Estimates, from a fitted model

# ML-estimated Young modulus [GPa]; ML-estimated thermal conductivity [W m⁻¹ K⁻¹]; ML-estimated volume per atom [Å^3]
Pd0.83Ir0.17 = 181 54 14.6
PdRhTa (space group Fm-3m, cubic) = 261 31.8 15.1
SrFe2As1.54P0.46 = 103 2.79 18.4
SrMnSi = 79 4.51 24
Fe2.36Ge1.64N0.95 = 186 6.7 11.7
As2O10Sn5 (space group P-1, triclinic) = 61 3.48 16.1
BiHfHoNiSb = 112 3.55 22
Dy2La2Er2Si6O21 = 152 2.21 13.1